Surrogate-model predictions

When interstitial lithium paired with an extra, interstitial oxygen atom in monoclinic HfO2 in P21/c is calculated with ML-predicted HSE06 (remark: shallow levels aren't counted), the thermodynamic charge transition level (+1/-1) from the valence band is 2.12 eV. We ran ML-estimated HSE06 on a nearest-neighbor pair of a Sc_C substitution and substitutional S on the C sublattice in 4H-SiC (remark: shallow levels aren't counted) and found that its transition level above valence band (0/-1) is 3.01 eV.